Estimates, from a fitted model

Table. ML-estimated bulk modulus B [GPa].
RhBr3 = 24
tetragonal ScN3 (No. 140) = 90
Nd3Cd = 39
Na2NiF4 = 59
RhHO2 = 180
Ti2Si3 = 150
Ba3O4 = 69
HoCo10Ge2 = 170
ErAl0.98Ga0.02O3 = 210
K2AgCl4(H2O)2 = 18
Zn2Cu0.8Ag0.2Au = 130
Sc0.61Zr0.39F3.5 (Pm-3m) = 66
Ti0.06V1.94W = 230
Fe0.95Mn0.045Mg0.005CO2.91S0.09 = 110
orthorhombic Al2Si0.935O4.408F1.76H0.24 (No. 62) = 160
monoclinic Si5Ir4 (No. 12) = 220
AsH2 = 9
Tm1.4Y0.6O3 (Ia-3) = 150
Lu(Ru2B)6 = 290
cubic In2PO4 (No. 227) = 76
Yb2In5Pt1.2Au1.8 = 90
Tb4MgCo = 51
BaCa2Cu2Bi2O8 = 68
trigonal Mn4P2O9 (No. 165) = 110
Pb5O7 = 50
BaCuPF = 69
CsInH8N4 = 24
SnO0.4S0.6 = 32
Ti(NiO2)2 = 180
Fe8Ag5 = 110
CaPdIn3 = 64
ZnSiP3 = 80